| Compound | Symmetry | Case | Functional | Remark | Result |
|---|---|---|---|---|---|
| MgCl$_{2}$·4H$_{2}$O | No. 60 | - | ML-r2SCAN+rVV10 | - | hole effective mass m$_{p}$* 5.8 mₑ |
| RbS$_{2}$SnTeTl | No. 62 | Sn-on-Te antisite (Sn$_{\mathrm{Te}}$) | ML-HSE06 | further charges may be stable | (0/1-) defect level above the top of the valence band 1.32 eV |
| scandium manganese rhenium boride Sc$_{4}$MnRe$_{2}$B$_{16}$ | No. 142 | - | ML-r2SCAN | - | estimated band gap E$_{g}$ 0.00 eV |
| (0001)-oriented Sc$_{2}$Zr$_{2}$C$_{2}$PHF surface | No. 160 | - | ML-r2SCAN | - | surface formation energy 0.25 J m⁻² |
| GeOSe | Cc | Se migration by the vacancy mechanism, charge: 2, path: the easiest | ML-HSE06 on a learned potential's paths | - | activation energy for migration 0.82 eV |
| (0 1 1)-oriented Ac$_{3}$N$_{2}$Sb surface | No. 59 | - | ML-r2SCAN | - | surface formation energy 0.69 J m⁻² |
| Co$_{6}$Cu$_{2}$Hf$_{3}$RhZn$_{3}$Zr$_{9}$ | No. 123 | - | ML-r2SCAN | - | bulk modulus B$_{0}$ 133 GPa |
| Al$_{2}$N$_{9}$O$_{27}$Sc | No. 3 | - | ML-r2SCAN+rVV10 | - | hole effective mass m$_{p}$* 21.2 mₑ |
| amorphous Nb64P32Ge4 oxide | - | - | ML-r2SCAN+rVV10 | a learned potential made the glass | energy of formation -2.64 eV per atom |
| β-BeO$_{2}$H$_{2}$ (001) with a hcp Tl (0001) overlayer | - | - | ML-r2SCAN+rVV10 with HSE06 band edges | this method failed a lab check | n-type Schottky barrier height 2.00 eV |
| (0 1 0)-oriented O$_{7}$S$_{2}$Ti$_{3}$Tm$_{2}$ surface | No. 57 | - | ML-r2SCAN | 4f levels left out | IP 6.58 eV |
| francium magnesium tin sulfide Fr$_{2}$MgSnS$_{4}$ | No. 15 | - | ML-HSE06 | - | estimated band gap E$_{g}$ 3.17 eV |
| zircon-type TaBO$_{4}$ (110) with a β-BeO$_{2}$H$_{2}$ (001) overlayer | - | - | ML-r2SCAN+rVV10 with HSE06 band edges | - | band offset VBM(BeO$_{2}$H$_{2}$) − VBM(TaBO$_{4}$) -0.47 eV |
| hexagonal CaTa$_{4}$O$_{11}$ (10$\bar{1}$2) with a hexagonal TaB$_{2}$ (10$\bar{1}$1) overlayer | - | - | ML-r2SCAN+rVV10 with HSE06 band edges | this method failed a lab check | n-type Schottky barrier height 1.26 eV |
| Fr$_{2}$Ga$_{6}$H$_{21}$NaRb$_{8}$ | No. 1 | - | ML-HSE06 | - | estimated band gap E$_{g}$ 3.75 eV |
| silver niobium oxide Ag$_{3}$NbO$_{4}$ | No. 15 | neutral O-site vacancy (V$_{\mathrm{O}}$), O-rich | ML-r2SCAN | - | E$_{f}$ 3.00 eV |
| a-La$_{0.41}$Zr$_{0.34}$B$_{0.25}$O$_{1.67}$ | - | - | ML-r2SCAN+rVV10 | a learned potential made the glass | material density 5.33 g/cm3 |
| interface between largely disordered Sn$_{3}$Hf and a-Al$_{2}$O$_{3}$, with 7 interfacial O atoms per nm² | - | - | ML-r2SCAN | a learned potential made the glass | rigid work of separation 2.91 J m⁻² |
| WCo6Si | Fm-3m | (331) surface | ML-r2SCAN | - | vacuum work function 4.59 eV |
| GaP$_{0.9375}$Sb$_{0.0625}$/In$_{0.5625}$Al$_{0.0625}$Ga$_{0.375}$As on In$_{0.1875}$Ga$_{0.8125}$As(110) | - | - | ML-HSE06+SOC | this method failed a lab check | band offset VBM(GaP$_{0.9375}$Sb$_{0.0625}$) − VBM(In$_{0.5625}$Al$_{0.0625}$Ga$_{0.375}$As) -0.25 eV |
| LaPdCu2 | Pmma | - | ML-PBEsol | - | modulus of rigidity (G) 26.1 GPa |
| O-terminated diamond (111) covered by RhGa | - | - | ML-r2SCAN | - | specific interface energy γ$_{i}$ -2.96 J m⁻² |
| rhombohedral InSe (0001) grown on tetragonal AlInP$_{2}$ (100) [zincblende (110)], lattice match 3 | - | - | ML-r2SCAN+rVV10 | this method failed a lab check | work of separation (WoS) 0.22 J m⁻² |
| BeO$_{12}$SeSr$_{4}$Zr$_{2}$ | No. 2 | - | ML-r2SCAN, quasi-harmonic to first order | - | mean linear thermal expansion coefficient at 300 K from r2SCAN 8.7 10⁻⁶/K |
| TaMn3 | Pm-3m | - | ML-r2SCAN | without LO-TO splitting | top zone-centre optical mode 260 cm^-1 |
| cesium samarium strontium selenide CsSmSrSe$_{3}$ | No. 63 | (0 1 0) face | ML-r2SCAN+rVV10 | 4f levels left out | IP 3.15 eV |
| Ca$_{4}$F$_{2}$O$_{7}$Si$_{2}$ | No. 14 | P substitutional on Si (P$_{\mathrm{Si}}$) | ML-HSE06 | further charges may be stable | (0/1-) defect level above the top of the valence band 5.29 eV |
| amorphous Al82B18 oxynitride with 16% N | - | - | ML-r2SCAN+rVV10 | a learned potential made the glass | energy of formation -2.77 eV per atom |
| Dy3S2Cl5 | Pnma | interstitial C | an ML model of the study of a defect (r2SCAN+rVV10, against HSE06's band edges) | further charges may be stable | defect formation energy (DFE) with E$_{F}$ at the center of the band gap, under defect-favoring growth conditions 3.92 eV |
| a-Ge$_{28}$S$_{49}$Sb$_{23}$ | - | - | ML-r2SCAN with HSE06's shift | a learned potential made the glass; this method failed a lab check | estimated optical band gap E$_{g}$ from the Tauc plot 1.13 eV |
| BaHfO$_{8}$P$_{2}$ | No. 12 | neutral P-site vacancy (V$_{\mathrm{P}}$), P-rich | ML-r2SCAN | - | E$_{f}$ 12.95 eV |
| tantalum beryllium nitride Ta$_{3}$Be$_{2}$N | No. 213 | neutral Ta-site vacancy (V$_{\mathrm{Ta}}$), Ta-rich | ML-r2SCAN | - | E$_{f}$ 3.36 eV |